Predictions of a model fitted to DFT for materials that may not exist (not first-principles results).

crystal & symmetry & case & method & ionization energy [eV] \\
\hline
BaAlSbS & Pca21 & (010) surface & ML-r²SCAN+rVV10 & 3.09 \\